A fitted model's guesses for real and hypothetical materials (not simulated directly):

We ran ML-r2SCAN on Sc5AgN4F2 (Amm2) and found that its average volume per atom is 13 Å³/atom.
When Al7EuNa2P9Sr (Imm2) is calculated with ML-LAK, the average volume per atom is 21 Å³/atom.
When CeO3SeV (P-1) is calculated with ML-r²SCAN+rVV10, the average volume per atom is 16 Å³/atom.
When Ca5S14V3 (P63/m) is calculated with ML-r2SCAN, the average volume per atom is 23 Å³/atom.